Formula; Symmetry; Theory; Result
monoclinic Li3SbS4; P2/c; ML-r²SCAN shifted to the HSE06 gap; refractive index at 589 nm 2.78
tetragonal MgAl8; I4/mmm; ML-r2SCAN; colour CIELAB (L*) 95.6
orthorhombic LaNaSnTe3; Cmcm; ML-r²SCAN+rVV10; distance to the next valence band 0.117 eV
Ra7Bi2Te4; P1; ML-HSE06; estimated band gap with spin-orbit coupling 1.12 eV